# Estimates from a network trained on simulations

With ML-DFT (r2SCAN), we obtain for a-Ge₂₁La₁₈Se₆₁ (remark: a learned potential made the glass) a static relative permittivity of 16.
Calculations on a-Ge₄₆Si₃₃Se₂₁ with ML-DFT (r2SCAN) (remark: a learned potential made the glass) yield a static relative permittivity of 17.
With ML-DFT (r2SCAN), we obtain for amorphous In5Si17Se78 (remark: a learned potential made the glass) a static relative permittivity of 8.
With ML-DFT (r2SCAN), we obtain for amorphous Hf83Mo17 oxynitride with 68% N (remark: a learned potential made the glass) a static relative permittivity of 26.
Calculations on a-Si₀.₇₉Zn₀.₂₁O₁.₃₀₂N₀.₃₂₅ with ML-DFT (r2SCAN) (remark: a learned potential made the glass) yield a static relative permittivity of 6.0.
With ML-DFT (r2SCAN), we obtain for a-P₂₆Hf₆Se₆₈ (remark: a learned potential made the glass) a static relative permittivity of 11.
With ML-DFT (r2SCAN), we obtain for amorphous Ti40Sc31Hf29 oxide (remark: a learned potential made the glass) a static relative permittivity of 23.
Calculations on amorphous P39Si27Al26Zr8 oxide with ML-DFT (r2SCAN) (remark: a learned potential made the glass) yield a static relative permittivity of 5.2.
With ML-DFT (r2SCAN), we obtain for amorphous 39Ga₂O₃–30.5In₂O₃–30.5ZrO₂ (mol%) (remark: a learned potential made the glass) a static relative permittivity of 15.
With ML-DFT (r2SCAN), we obtain for amorphous 84SiO₂–16ZrO₂ (mol%) (remark: a learned potential made the glass) a static relative permittivity of 5.0.
With ML-DFT (r2SCAN), we obtain for a-Al₀.₅₁Sr₀.₃₃Hf₀.₁₆O₀.₆₀₇N₀.₅₃₉ (remark: a learned potential made the glass) a static relative permittivity of 13.
With ML-DFT (r2SCAN), we obtain for a-Zr₂₆Te₆Se₆₈ (remark: a learned potential made the glass) a static relative permittivity of 19.
With ML-DFT (r2SCAN), we obtain for a-Bi₀.₅₆Si₀.₄₄O₀.₉₅₁N₀.₅₁₂ (remark: a learned potential made the glass) a static relative permittivity of 18.
Calculations on amorphous 71P₂O₅–29Al₂O₃ (mol%) with ML-DFT (r2SCAN) (remark: a learned potential made the glass) yield a static relative permittivity of 4.5.
Calculations on amorphous 51.5Nb₂O₅–48.5TeO₂ (mol%) with ML-DFT (r2SCAN) (remark: a learned potential made the glass) yield a static relative permittivity of 26.
Calculations on amorphous 50BaO–38HfO₂–12SiO₂ (mol%) with ML-DFT (r2SCAN) (remark: a learned potential made the glass) yield a static relative permittivity of 14.
With ML-DFT (r2SCAN), we obtain for amorphous 46.2In₂O₃-46.2SnO₂-7.7Ga₂O₃ (mol%) (remark: a learned potential made the glass) a static relative permittivity of 15.
Calculations on amorphous 58.7Nb₂O₅–41.3ZrO₂ (mol%) with ML-DFT (r2SCAN) (remark: a learned potential made the glass) yield a static relative permittivity of 23.
Calculations on a-B₄₉Se₈Te₄₃ with ML-DFT (r2SCAN) (remark: a learned potential made the glass) yield a static relative permittivity of 13.
With ML-DFT (r2SCAN), we obtain for amorphous S80La20 oxide (remark: a learned potential made the glass) a static relative permittivity of 8.
Calculations on amorphous N65Si26Ta9 oxide with ML-DFT (r2SCAN) (remark: a learned potential made the glass) yield a static relative permittivity of 7.1.
Calculations on amorphous 38TeO₂–35.9TiO₂–17.4PbO–8.7Ga₂O₃ (mol%) with ML-DFT (r2SCAN) (remark: a learned potential made the glass) yield a static relative permittivity of 21.
With ML-DFT (r2SCAN), we obtain for amorphous 95SiO₂–5SrO (mol%) (remark: a learned potential made the glass) a static relative permittivity of 4.4.
With ML-DFT (r2SCAN), we obtain for a-Ti₀.₇₄Ca₀.₂₆O₁.₁₃₉N₀.₄ (remark: a learned potential made the glass) a static relative permittivity of 27.
Calculations on amorphous Al48Hf33Pb19 oxide with ML-DFT (r2SCAN) (remark: a learned potential made the glass) yield a static relative permittivity of 15.
Calculations on amorphous Zn52Ti39Si9 oxide with ML-DFT (r2SCAN) (remark: a learned potential made the glass) yield a static relative permittivity of 18.
Calculations on amorphous 73.4HfO₂–16.5Ta₂O₅–10.1Al₂O₃ (mol%) with ML-DFT (r2SCAN) (remark: a learned potential made the glass) yield a static relative permittivity of 17.
Calculations on a-Al₀.₈₄Si₀.₁₂Y₀.₀₄O₀.₆₂₄N₀.₆₂₄ with ML-DFT (r2SCAN) (remark: a learned potential made the glass) yield a static relative permittivity of 10.
With ML-DFT (r2SCAN), we obtain for amorphous 87.6ZrO₂–12.4Sc₂O₃ (mol%) (remark: a learned potential made the glass) a static relative permittivity of 23.
Calculations on amorphous 96.4SiO₂–3.6Nb₂O₅ (mol%) with ML-DFT (r2SCAN) (remark: a learned potential made the glass) yield a static relative permittivity of 4.1.
Calculations on amorphous 75.8ZnO–15.5In₂O₃–8.7Al₂O₃ (mol%) with ML-DFT (r2SCAN) (remark: a learned potential made the glass) yield a static relative permittivity of 13.
With ML-DFT (r2SCAN), we obtain for amorphous Hf85Ge15 oxide (remark: a learned potential made the glass) a static relative permittivity of 17.